Surrogate-model predictions

compound  space group  case  functional  remark  result
zinc-blende BN  -  Br_i migration, +3 charge state  estimated r2SCAN  -  migration barrier 2.88 eV
monoclinic HfO2  P21/c  vacancy of Hf next to interstitial O  ML-predicted HSE06  -  binding energy ((V_Hf–O_i) (q = 0) formed from V_Hf (q = 0) + O_i (q = 0), energy released on pairing) 1.94 eV
zinc-blende Si0.5Ge0.5  F-43m  bismuth on the germanium site next to the nickel interstitial, alloy in an ordered configuration  surrogate HSE06  -  binding energy (neutral defects, energy released on pairing) 0 eV
4H-SiC  P63mc  tellurium on the carbon site next to a silicon vacancy  ML-HSE06  -  binding energy (neutral defects, energy released on pairing) 6.76 eV
rutile GeO2  -  carbon on the germanium site next to selenium on the oxygen site  ML-HSE06  -  binding energy ((C_Ge–Se_O) (q = +4) formed from C_Ge (q = 0) + Se_O (q = +4), energy released on pairing) 2.66 eV
wurtzite AlN  -  migration of the Re_Al–V_Al pair, +1 charge state  ML-HSE06  -  migration barrier 3.25 eV
ZnSe  F-43m  Ti migration by the interstitial mechanism, zinc-blende, charge 0  ML-predicted HSE06  -  migration barrier 1.14 eV
sinoite (Si2N2O)  -  zirconium on the silicon site next to a silicon vacancy  surrogate HSE06  -  binding energy (p-type limit, E_F = E_v, energy released on pairing) 1.59 eV
wurtzite ZnO  P63mc  Be on Zn's site next to a vacancy of O  ML-HSE06  -  binding energy ((Be_Zn–V_O) (q = 0) formed from Be_Zn (q = 0) + V_O (q = 0), energy released on pairing) -0.2 eV
monoclinic Ga2O3  -  lithium on the gallium site next to the copper interstitial  ML-predicted HSE06  -  binding energy ((Li_Ga–Cu_i) (q = -1) formed from Li_Ga (q = -2) + Cu_i (q = +1), energy released on pairing) 1.75 eV
cubic Y2O3  -  chlorine interstitial next to the vanadium interstitial  ML-predicted HSE06  shallow levels aren't counted  (4+/3+) defect level above the top of the valence band 1.11 eV
2H-WS2  -  phosphorus on the sulfur site next to selenium on the sulfur site  surrogate HSE06  -  binding energy (p-type limit, E_F = E_v, energy released on pairing) -0.05 eV